amorphous In95La5 oxynitride with 47% N; ML-r²SCAN+rVV10 (remark: a learned potential made the glass); ΔE_form -1.02 eV atom⁻¹
KBa2C12H3 (P-3m1); ML-r²SCAN; modulus of rigidity (G) 61 GPa
Na2Pm2B2TeO10 (P21/c), Na migration by the interstitial mechanism, charge: 1, path: the easiest; ML-r²SCAN on a learned potential's paths; diffusion barrier 0.17 eV
a-Hf0.52Mg0.48O0.61N0.61; ML-r²SCAN (remark: a learned potential made the glass); static k value 18.4
SiSr2Zn3 (Cm); ML-r²SCAN; formation energy -0.32 eV atom⁻¹
a-La2O3–HfO2–Sc2O3 (40.8 mol% La2O3, 46.2 mol% HfO2, 13.1 mol% Sc2O3); ML-r²SCAN+rVV10 (remark: a learned potential made the glass); mass density 6.85 g/cm3
a-La2O3–HfO2–ZrO2 (68.1 mol% La2O3, 23.5 mol% HfO2, 8.4 mol% ZrO2); ML-r²SCAN+rVV10 (remark: a learned potential made the glass); mass density 6.62 g/cm3
RuSb2(110)/Ag3PS4(100) stack; ML-r²SCAN+rVV10 (remark: this method failed a lab check); work per unit area to separate the interface into two free surfaces 0.72 J/m2
Fe7Pd4Sn3 (010) surface (Cmmm); ML-RPBE; RPBE adsorption energy of H -0.05 eV
a-In2O3–WO3–SnO2–Ta2O5 (42.3 mol% In2O3, 36.5 mol% WO3, 17.5 mol% SnO2, 3.6 mol% Ta2O5); ML-r²SCAN with HSE06's shift (remark: a learned potential made the glass; this method failed a lab check); predicted optical band gap Eg from the Tauc plot 3.55 eV
Ba4In4Mg3S11Se2 (P21/m); ML-r²SCAN+rVV10; predicted band gap 2.09 eV
TiPt8/BAs(110); ML-r²SCAN; interface energy E_int 0.71 J/m2
F2INd (001) surface (P21/m); ML-r²SCAN+rVV10 (remark: 4f levels left out); E_vac − E_VBM 7.10 eV
Be15O16Zn (R3m); ML-r²SCAN; mh* 2.30 m0
Au(001) bonded to SrF2(111); ML-r²SCAN+rVV10 with HSE06 band edges; n-type barrier height 4.38 eV
cubic LaAlO3(100) covered by trigonal SiO2(10-10), fit 2; ML-r²SCAN+rVV10 with HSE06 band edges; ΔEv (SiO2 relative to LaAlO3) -1.24 eV
O10ThU4 (11-1) surface (C2); ML-r²SCAN+U; specific surface energy 1.13 J/m2
ordered Ga0.5Al0.5N (P3m1), native N interstitial; ML-HSE (remark: further charges may be stable); trap level Et − Ev (+/0) 2.06 eV
O11SnSr3W2 (C2/c); ML-HSE; predicted band gap 4.66 eV
Al0.125Ga0.875Sb/MgS0.125Se0.75Te0.125 on InP(110); ML-HSE06+SOC (remark: this method failed a lab check); ΔEc (MgS0.125Se0.75Te0.125 relative to Al0.125Ga0.875Sb) 0.17 eV
KTa0.75Nb0.25O3/K0.5Na0.5SbO3 on Na0.5Ag0.5NbO3(001); an ML model of a dielectric-dependent hybrid+SOC (remark: this method failed a lab check); ΔEv (KTa0.75Nb0.25O3 relative to K0.5Na0.5SbO3) 0.41 eV
AlO5ScTi (P21/c); ML-r²SCAN; isotopically pure average lattice thermal conductivity at 300 K (r2SCAN, BTE) 9.0 W/(m·K)
Ba8In4Po5S5Te4 (P4/mmm); ML-r²SCAN and r²SCAN+rVV10; static k value 16.1
NScTa2 (113) surface (P4/nmm); ML-RPBE; RPBE adsorption energy of O -2.91 eV
BiMgP2Sb9 (P4/mmm); ML-r²SCAN+rVV10; modulus of rigidity (G) 24.0 GPa
ZrO2/Re3Ag interface; ML-r²SCAN (remark: a learned potential made the glass); work per unit area to separate the interface without relaxation 1.13 J/m2
Cs4Ge6Se19Sr3 (P3m1), temperature: 300 K; ML-r²SCAN+rVV10; lattice thermal conductivity κl in the absence of isotopic disorder 0.34 W/(m·K)
KMg6S6Se2Y (R-3m), temperature: 300; ML-r²SCAN; isotopically pure average lattice thermal conductivity at 300 K (r2SCAN, BTE) 9.2 W/(m·K)
Cs2F7GeTlZn (I4/mmm); ML-r²SCAN; modulus of rigidity (G) 16.8 GPa
GaAsP (P content 12.5%)/AlAsSb (Sb content 81.25%) interface on a (110) GaAs substrate; ML-HSE06+SOC (remark: this method failed a lab check); ΔEv (GaAs0.875P0.125 relative to AlAs0.1875Sb0.8125) -0.65 eV
a-Ge29Si30Te12S29 (at.%); ML-r²SCAN with HSE06's shift (remark: a learned potential made the glass; this method failed a lab check); predicted optical band gap Eg from the Tauc plot 0.99 eV
C18H16CoN6O2S2 (P-1); ML-r²SCAN+rVV10; predicted band gap 1.48 eV